Q: What does ML-r2SCAN+rVV10 give for the tetragonal RuIn3(101)/orthorhombic GeS(100) interface?
A: The minimum atom–atom distance between film and substrate is 2.46 Å.